| Formula | Space group | System | Functional | Remark | Result |
|---|---|---|---|---|---|
| Sn4SiO10 | P21 | - | ML-r2SCAN and r2SCAN+rVV10 | - | high-frequency relative permittivity 4.01 |
| NaBr(100) [Fm-3m]/VFeSb(110) [F-43m] | - | - | ML-r2SCAN+rVV10 with HSE06 band edges | - | valence band offset ΔEv (positive if lower in the substrate) -3.54 eV |
| Ba2PbO4(001) [I4/mmm] on top of ZnTe(100) [F-43m] | - | - | ML-r2SCAN+rVV10 | this method failed a lab check | work of interfacial separation 0.91 J/m^2 |
| melt-quenched amorphous As30Se22Te48 | - | - | ML-r2SCAN+rVV10 | a learned potential made the glass | Young's modulus of elasticity 17.5 GPa |
| monolayer Bi2Se3 on Pd(100) | - | - | ML-r2SCAN+rVV10 with HSE06 band edges | this method failed a lab check | electron barrier height -0.47 eV |
| SnS2 monolayer/Y(0001) | - | - | ML-r2SCAN+rVV10 with HSE06 band edges | this method failed a lab check | electron barrier height 0.74 eV |
| ZnGaI5 | C2/c, monoclinic | (112)-oriented surface | ML-DFT (r2SCAN) | - | surface energy 0.06 J/m^2 |
| Nd10AsS8N | I4/m, tetragonal | - | ML-PBEsol + spin-orbit coupling | - | resistivity ρ at 300 K 25.3 μΩ·cm |
| β-In0.25Ga1.75O3–β-Al1.5Ga0.5O3 heterointerface (substrate: β-AlIn0.25Ga0.75O3(−201)) | - | - | an ML model of a dielectric-dependent hybrid + spin-orbit coupling | this method failed a lab check | conduction band offset ΔEc (positive if lower in the first layer) 1.27 eV |
| K0.5Na0.5TaO3–PbSnO3 heterointerface (substrate: SrTiO3(001)) | - | - | an ML model of a dielectric-dependent hybrid + spin-orbit coupling | this method failed a lab check | conduction band offset ΔEc (positive if lower in the first layer) -0.06 eV |
| a-SiO2/(Cs,La)Ox/a-HfO2 (Cs:La = 75:25 in the interlayer) | - | - | ML-DFT (r2SCAN) | a learned potential made the glass; this method failed a lab check; the HfO2 is largely crystalline | shift in threshold voltage -1.866 V |
| SrZnBeN2 | Fmmm, orthorhombic | (111)-oriented surface | ML-DFT (r2SCAN) | - | surface energy 0.96 J/m^2 |
| CsCeSiS4 | Pnma, orthorhombic | v_Cs center, optimal growth conditions for forming the defect | ML-r2SCAN with HSE06 band edges | further charges may be stable | ΔHf (EF = E_VBM + Eg/2) 0.22 eV |
| monolayer antimonene on HfSiS | - | - | ML-r2SCAN+rVV10 with HSE06 band edges | this method failed a lab check | electron barrier height 1.22 eV |
| RbGdP2S7 | P21/c, monoclinic | - | ML-DFT (r2SCAN) | without LO-TO splitting | highest phonon wavenumber at q = 0 (without LO–TO splitting) 638 cm-1 |
| Ge3SiS8 | P-42m, tetragonal | S_i center | ML-r2SCAN with HSE06 band edges | further charges may be stable | transition level ε(0/+1) measured from the VBM 0.70 eV |
| amorphous Ta33Ti33Li21Hf13 oxide | - | - | ML-r2SCAN+rVV10 | a learned potential made the glass | energy of formation from the elements -3.14 eV per atom |
| Pt3Fe on an a-ZrO2 substrate | - | - | ML-DFT (r2SCAN) | a learned potential made the glass; this method failed a lab check | eWF 4.96 eV |
| a-P0.9Y0.1O2.4/GaN | - | - | ML-r2SCAN with hybrid band edges | a learned potential made the glass; this method failed a lab check | conduction band offset ΔEc (positive if lower in the semiconductor) 4.85 eV |
| Be3WN4 | Pmn21, orthorhombic | vanadium incorporated on the Be sublattice | an ML model of the study of a defect (r2SCAN, against HSE06's band edges) | further charges may be stable | ΔEf of the defect at midgap under optimal growth conditions for its formation 1.47 eV |
| CeZrSe4 | C2/m, monoclinic | (100)-oriented surface, from the bulk band edges | ML-r2SCAN+rVV10 | - | ionization energy 6.13 eV |
| Mg10TeSe8S | R3, rhombohedral | - | ML-DFT (r2SCAN) | - | electron band mass 0.236 m_e |
| Bi | R-3m, rhombohedral | isolated In solute atom | ML-r2SCAN+rVV10 | - | heat of solution with respect to the pure elemental solute 0.29 eV |
| interface between Ta3Au and InAlP2(001) | - | - | ML-DFT (r2SCAN) | - | γ_int 0.41 J/m^2 |
| AuCu on an a-ZrO2 substrate, with 2 O/nm² at the interface | - | - | ML-DFT (r2SCAN) | a learned potential made the glass; this method failed a lab check | eWF 5.10 eV |
| a-Fe58Ni15P27 | - | - | ML-DFT (r2SCAN) | a learned potential made the glass | gravimetric density 7.08 g/cm3 |
| Ni(111) on a CaTiO3(001) (orthorhombic perovskite type) substrate | - | - | ML-r2SCAN+rVV10 | this method failed a lab check | work of separation (WoS) 1.31 J/m^2 |
| CrSnCo2 | P4/mmm, tetragonal | - | ML-DFT (r2SCAN) | - | predicted energy gap 0.00 eV |
| melt-quenched amorphous Al0.5Mg0.32B0.18O1.34 | - | - | ML-DFT (r2SCAN) | a learned potential made the glass | total dielectric constant (electronic + ionic) 7.9 |
| HfCrCP | I-4m2, tetragonal | - | ML-DFT-PBEsol | - | bulk modulus B0 204 GPa |
| SrCr2S4 | P21/m, monoclinic | v_Sr center, optimal growth conditions for forming the defect | ML-r2SCAN+rVV10 with HSE06 band edges | further charges may be stable | ΔHf (EF = E_VBM + Eg/2) 0.74 eV |
| KAgPb2F10·2H2O | C2/m, monoclinic | - | ML-GW (G0W0 from HSE06) | - | predicted energy gap 4.76 eV |